At the ML-DFT (r2SCAN) level, CaAu2(SO4)4 [C2/m] shows a predicted band gap of 2.23 eV.
At the ML-DFT (r2SCAN) level, Au12 Ba2 Dy1 Sn2 Sr1 [I-4m2] shows a shear modulus of 20.8 GPa.
According to ML-DFT (r2SCAN), Mn3 Ni12 W1 [P4/mmm] has a formation energy of -0.14 eV per atom.
At the ML-DFT (r2SCAN) level, the (010) Co1 Gd2 O6 surface [P212121] (from the bulk band edges) shows an ionization potential of 5.38 eV.
According to ML-r2SCAN+rVV10, Dy2AsSe [Pmmn] has a shear modulus of 56 GPa.
According to ML-r2SCAN+rVV10, amorphous Al87Y8Mo5 oxide (remark: a learned potential made the glass) has a Young's modulus of 149 GPa.
According to ML-PBEsol + SOC, BiSc4Te3 [P-6m2] has a resistivity at 300 K of 41.4 μΩ cm.
According to ML-DFT (r2SCAN), Pb1 Pt4 [P4/m] has a predicted band gap of 0.00 eV.
At the ML-r2SCAN+rVV10 level, amorphous carbon-sulfur-hydrogen (9 at.% C, 47 at.% S and 44 at.% H, ρ = 2.200 g/cm³) (remark: a learned potential made the glass) shows a formation energy of 0.02 eV/atom.
At the ML-DFT (r2SCAN) level, the Sc3Si5/InAlAs2(001) contact shows an interface energy of 0.22 J/m².
At the ML-r2SCAN+rVV10 with HSE06 band edges level, the t-HfO2(100)/Ca3GeO(121) heterojunction, fit 2 shows a valence offset (film less substrate) of -5.23 eV.
At the ML-DFT (r2SCAN) level, a single barium impurity atom in elemental magnesium [P6/mmm] shows a heat of solution from its element of 1.08 eV.
At the ML-DFT (r2SCAN) level, Cu/Ru site exchange in Cu3 Ru1 [Pm-3m] (charge: 0) shows an energy to exchange two nearby atoms of -0.19 eV.
According to ML-HSE06 on a learned potential's paths, W migration by the vacancy mechanism in In3WO6 [P2/m] (charge: 2, path: the easiest) has a migration barrier of 2.56 eV.
According to an ML model of a dielectric-dependent hybrid + SOC, KNb0.5Ta0.5O3/YLuO3, coherently strained to (001)-oriented SrHfO3 (remark: this method failed a lab check) has an electron barrier from the first layer into the second of 3.33 eV.
At the ML-r2SCAN+rVV10 with HSE06 band edges level, Bi2Te3 monolayer in contact with Ca2N (remark: this method failed a lab check) shows an electron barrier of -0.77 eV.